Surrogate-model predictions

Compound	Symmetry	Case	Method	Result
monoclinic HfO2	P21/c	C on the Hf site paired with W on the Hf site	ML-HSE06	binding energy (positive if they attract) (C_Hf(-4) + W_Hf(-1) → C_Hf–W_Hf(-5)) 0.18 eV
wurtzite AlN	-	V_N-Be_i complex	ML-HSE06	neutral-state association energy 2.3 eV